Estimated by a model fitted to DFT

According to ML-predicted r²SCAN+rVV10, the P$\bar{3}$m1 SrMg$_{2}$As$_{2}$(0001)/P312 SrGeTeO$_{6}$(11$\bar{2}$2) interface has an ideal work of separation of 1.55 J/m^2.
At the ML-predicted r²SCAN+rVV10 level, the P6$_{3}$/mmc PtSn(10$\bar{1}$0)/I4/mcm TlInTe$_{2}$(110) interface (remark: this method failed a lab check: work of separation) shows an ideal work of separation of 1.09 J/m^2.
At the ML-predicted r²SCAN+rVV10 level, the R$\bar{3}$m Bi$_{4}$Se$_{3}$(0001)/Pm$\bar{3}$m TiRe(111) interface shows an ideal work of separation of 2.75 J/m^2.
According to ML-predicted r²SCAN+rVV10, Pnma YScO3(110) on R-3m Ba3P2O8(0001) has an ideal work of separation of 1.22 J/m^2.
According to ML-predicted r²SCAN+rVV10, the Pm$\bar{3}$m LaMg(111)/P6$_{3}$/mmc V$_{2}$AlC(0001) interface has an ideal work of separation of 2.81 J/m^2.
At the ML-predicted r²SCAN+rVV10 level, the P4mm BaTiO$_{3}$(210)/F$\bar{4}$3m AlAs(110) interface shows an ideal work of separation of 1.01 J/m^2.
At the ML-predicted r²SCAN+rVV10 level, I4/mmm WSi2(101) on Im-3m Ta(110) shows an ideal work of separation of 4.61 J/m^2.
At the ML-predicted r²SCAN+rVV10 level, Pm-3m LaPb3(111) on F-43m BAs(111)B (remark: this method failed a lab check: work of separation) shows an ideal work of separation of 1.7 J/m^2.
According to ML-predicted r²SCAN+rVV10, the P4/mmm CoPt(101)/I4/mcm AgAuF$_{4}$(112) interface (remark: this method failed a lab check: work of separation) has an ideal work of separation of 1.2 J/m^2.
At the ML-predicted r²SCAN+rVV10 level, the P4$_{2}$/mnm V$_{8}$N(110)/C2/c Li$_{3}$TaO$_{4}$(001) interface (remark: this method failed a lab check: work of separation) shows an ideal work of separation of 2.57 J/m^2.
According to ML-predicted r²SCAN+rVV10, the Fm$\bar{3}$m Pt(100)/I$\bar{4}$2m Cu$_{2}$CdGeTe$_{4}$(103) interface (remark: this method failed a lab check: work of separation) has an ideal work of separation of 2.75 J/m^2.
According to ML-predicted r²SCAN+rVV10, the I4/mmm TiGa$_{3}$(101)/P6$_{3}$/mmc Ti$_{3}$Al(10$\bar{1}$0) interface has an ideal work of separation of 3.78 J/m^2.
At the ML-predicted r²SCAN+rVV10 level, the Cmc2$_{1}$ Si$_{2}$N$_{2}$O(100)/R$\bar{3}$m MgB$_{9}$N(0001) interface shows an ideal work of separation of 3.47 J/m^2.
At the ML-predicted r²SCAN+rVV10 level, the Fm$\bar{3}$m Ag(100)/P4$_{2}$/mnm MgTa$_{2}$O$_{6}$(100) interface (remark: this method failed a lab check: work of separation) shows an ideal work of separation of 0.59 J/m^2.
At the ML-predicted r²SCAN+rVV10 level, the Cmc2$_{1}$ MoP$_{2}$(111)/Fm$\bar{3}$m Al(111) interface shows an ideal work of separation of 2.08 J/m^2.
According to ML-predicted r²SCAN+rVV10, the BaWO$_{4}$(001) (scheelite structure)–La(001) interface (remark: this method failed a lab check: a work of adhesion's change between two substrates) has an ideal work of separation of 0.86 J/m^2.
At the ML-predicted r²SCAN+rVV10 level, the Pbcn W$_{2}$C(101)/Pm$\bar{3}$m Ti$_{3}$InN(111) interface shows an ideal work of separation of 4.53 J/m^2.
According to ML-predicted r²SCAN+rVV10, the P4/mmm Sr$_{2}$Nb$_{5}$O$_{9}$(001)/P4/nmm LaSF(001) interface (remark: this method failed a lab check: work of separation) has an ideal work of separation of 1.39 J/m^2.
At the ML-predicted r²SCAN+rVV10 level, the P6/mmm LaGa$_{2}$(10$\bar{1}$2)/F$\bar{4}$3m GaSb(100) interface (remark: this method failed a lab check: work of separation) shows an ideal work of separation of 1.97 J/m^2.
At the ML-predicted r²SCAN+rVV10 level, the Si-terminated RuSi(111) (caesium chloride structure)–Nb(110) interface (remark: this method has passed no lab check, and failed one on pairs that react) shows an ideal work of separation of 4.05 J/m^2.
According to ML-predicted r²SCAN+rVV10, the P$\bar{3}$m1 Ti$_{2}$O(0001)/Fm$\bar{3}$m Ir(111) interface has an ideal work of separation of 6.63 J/m^2.
According to ML-predicted r²SCAN+rVV10, P4/nmm HfSiS(001) on I4/mmm K2MgH4(001) (remark: this method failed a lab check: work of separation) has an ideal work of separation of 0.27 J/m^2.
According to ML-predicted r²SCAN+rVV10, the I4$_{1}$/amd BaCu$_{2}$O$_{2}$(001)/P$\bar{3}$m1 CaMg$_{2}$Bi$_{2}$(0001) interface has an ideal work of separation of 1.62 J/m^2.
At the ML-predicted r²SCAN+rVV10 level, Tl(0001) on Mg-ended KMgF3(001) (cubic perovskite structure) (remark: this method failed a lab check: a work of adhesion's change between two substrates) shows an ideal work of separation of 0.33 J/m^2.